Learned estimates of DFT results (not simulated directly):

With ML-DFT-r2SCAN, we obtain for a (100)-oriented surface of barium tellurite (No. 11) (from the bulk band edges) an E_vac − E_VBM of 5.30 eV.
Calculations on Y11Sc6Fe2Co3Ni24 (P4/mmm) with ML-DFT-r2SCAN yield a plasma frequency of 2.76 eV.